Estimated by a model fitted to DFT

## monoclinic HfO2, C_i interstitial beside In substituting for Hf
estimated HSE06 results
remark: shallow levels aren't counted
0/-1 ionization level above the VBM: 3.39 eV